CsAlS4 [#19] by ML-DD-r2SCANH with spin-orbit coupling → estimated VBM–CBM gap 4.52 eV
Ca3Ga2ZrO8 [P-3m1] by ML-DFT-HSE06 → estimated VBM–CBM gap 4.87 eV
SrAl2Si2 [#164] by ML-DFT-HSE06 → estimated VBM–CBM gap 0.00 eV
LaLuTe3 [#63] by ML-DFT-HSE06 → estimated VBM–CBM gap 0.53 eV
Sr3Ca2B10Se20 [#9] by ML-DFT-HSE06 → estimated VBM–CBM gap 3.10 eV
TlLiCr2O8 [#12] by ML-DFT-HSE06 → estimated VBM–CBM gap 3.26 eV
Mo3Cr2O15 [#9] by ML-DFT-HSE06 → estimated VBM–CBM gap 3.07 eV
Sr6Yb2P2Se5 [#166] by ML-DFT-HSE06 → estimated VBM–CBM gap 1.38 eV